1. Sc$_2$Ge$_6$Ru$_9$C [C2/m, No. 12]: ML-r2SCAN imaginary dielectric function ε$_2$ (interband only) at 1 eV 26.0
2. BiTe$_2$Se [Cmcm, No. 63]: ML-r²SCAN+rVV10 imaginary dielectric function ε$_2$ (interband only) at 1 eV 33.7
3. SnZn$_3$Zr$_2$ [Fmmm, No. 69]: ML-r2SCAN imaginary dielectric function ε$_2$ (interband only) at 1 eV 26.2
4. AlZnHf$_2$ [Amm2, No. 38]: ML-r2SCAN imaginary dielectric function ε$_2$ (interband only) at 1 eV 19.8
5. GaVTa [Cmcm, No. 63]: ML-r2SCAN imaginary dielectric function ε$_2$ (interband only) at 1 eV 36.4
6. Zn$_4$Au$_3$Zr$_2$Ge [P$\bar{4}$m2, No. 115]: ML-r2SCAN imaginary dielectric function ε$_2$ (interband only) at 1 eV 35.9
7. Au$_{12}$Pt$_6$InMgSr$_2$S$_2$ [P4mm, No. 99]: ML-r2SCAN imaginary dielectric function ε$_2$ (interband only) at 1 eV 29.8
8. ordered Ca$_3$Mg$_{3.5}$Zn$_{3.5}$ [C2/m, No. 12]: ML-r2SCAN imaginary dielectric function ε$_2$ (interband only) at 1 eV 36.0
9. AuAg$_2$Mg$_3$ [P$\bar{3}$m1, No. 164]: ML-r2SCAN imaginary dielectric function ε$_2$ (interband only) at 1 eV 14.5
10. RhSrGe$_{11}$ [P3m1, No. 156]: ML-r2SCAN imaginary dielectric function ε$_2$ (interband only) at 1 eV 18.7
11. CrV$_2$Ta$_3$C [Fd$\bar{3}$m, No. 227]: ML-r2SCAN imaginary dielectric function ε$_2$ (interband only) at 1 eV 45.3
12. CrV$_7$N$_8$ [Fm$\bar{3}$m, No. 225]: ML-r2SCAN imaginary dielectric function ε$_2$ (interband only) at 1 eV 31.8
13. Sn$_3$Au$_3$Ca [P6$_3$/m, No. 176]: ML-r²SCAN+rVV10 imaginary dielectric function ε$_2$ (interband only) at 1 eV 53.4
14. PtTi$_2$BaGe [I4mm, No. 107]: ML-r2SCAN imaginary dielectric function ε$_2$ (interband only) at 1 eV 22.4
15. LaPdPtLi [P-6m2]: ML-r2SCAN imaginary dielectric function ε$_2$ (interband only) at 1 eV 31.8
16. Mg3Rh4Sn [P4/mmm]: ML-r2SCAN imaginary dielectric function ε$_2$ (interband only) at 1 eV 18.3
17. Ru$_6$Zr$_5$Sb [Immm, No. 71]: ML-r2SCAN imaginary dielectric function ε$_2$ (interband only) at 1 eV 25.7
18. Bi$_2$Hf$_5$La$_5$As$_8$ [I$\bar{4}$m2, No. 119]: ML-r2SCAN imaginary dielectric function ε$_2$ (interband only) at 1 eV 12.8
19. Ga$_4$ZrMg$_3$ [P4/mmm, No. 123]: ML-r2SCAN imaginary dielectric function ε$_2$ (interband only) at 1 eV 50.2
20. Ir$_2$Ca$_2$Si$_2$C [C2/m, No. 12]: ML-r2SCAN imaginary dielectric function ε$_2$ (interband only) at 1 eV 20.1
21. PtIr$_2$AgGa$_{10}$ [P$\bar{6}$, No. 174]: ML-r2SCAN imaginary dielectric function ε$_2$ (interband only) at 1 eV 39.9
22. NdNi2Ge [Pnma]: ML-r2SCAN imaginary dielectric function ε$_2$ (interband only) at 1 eV 35.5
23. SrAg3Pt2 [P6/mmm]: ML-r2SCAN imaginary dielectric function ε$_2$ (interband only) at 1 eV 18.4
24. ordered ScGe$_2$In$_{0.5}$Al$_{0.5}$ [P$\bar{3}$m1, No. 164]: ML-r2SCAN imaginary dielectric function ε$_2$ (interband only) at 1 eV 38.6
25. La2MgCoTe [P4/mmm]: ML-r²SCAN+rVV10 imaginary dielectric function ε$_2$ (interband only) at 1 eV 16.5
26. Zn$_5$Pd$_5$Zr$_2$ [Pmmm, No. 47]: ML-r2SCAN imaginary dielectric function ε$_2$ (interband only) at 1 eV 39.4
27. InScZrN [P$\bar{3}$m1, No. 164]: ML-r2SCAN imaginary dielectric function ε$_2$ (interband only) at 1 eV 28.0
28. NbZr$_6$Hf [Amm2, No. 38]: ML-r2SCAN imaginary dielectric function ε$_2$ (interband only) at 1 eV 54.5
29. Pd$_4$TiV$_2$Ge$_4$ [Immm, No. 71]: ML-r2SCAN imaginary dielectric function ε$_2$ (interband only) at 1 eV 31.6
30. Al$_2$Pd$_2$FeCr [Pmma, No. 51]: ML-r2SCAN imaginary dielectric function ε$_2$ (interband only) at 1 eV 36.0
31. LaCa$_4$ [R$\bar{3}$m, No. 166]: ML-r2SCAN imaginary dielectric function ε$_2$ (interband only) at 1 eV 30.6
32. ZnPtPdZr [I$\bar{4}$m2, No. 119]: ML-r2SCAN imaginary dielectric function ε$_2$ (interband only) at 1 eV 34.4